Calculated results with some random noise added

polar orthorhombic HfO2, N on the O site beside a F_O substitution / approximate HSE06 / transition level for +4/+2 relative to the VBM 1.47 eV
4H-SiC (space group P63mc), P on C's site next to vanadium (V, which isn't a vacancy) on Si's site / approximate HSE06 / (+1/+2) CTL above the VBM 0.64 eV
m-ZrO2, complex of F substituting for O and a missing O atom / approximate HSE06 (remark: at or just beyond a band edge in HSE06) / -1/-2 ionization level above the VBM 5.24 eV